| Compound | Symmetry | Functional | Ideal solar cell efficiency for a 0.5 μm thick absorber with direct absorption only [%] |
|---|---|---|---|
| Y8SeS7Br8 | C2, monoclinic | ML-r2SCAN+rVV10 shifted to the HSE06 gap | 0.4 |
| Ba2Zn(PO4)2 | P21/c, monoclinic | ML-r2SCAN shifted to the HSE06 gap + SOC | 0.0 |
| Rb7SrGd2B15O30 | R32, rhombohedral | ML-r2SCAN shifted to the HSE06 gap | 0.0 |
| Na2YSn2Br7 | Imm2 | ML-r2SCAN+rVV10 shifted to the HSE06 gap | 19.6 |